ML estimates:

We ran ML-DD-r2SCANH with spin-orbit coupling on Na<sub>2</sub>MgGeTe<sub>3</sub>S [Pc] and found that its predicted band gap is 2.4 eV.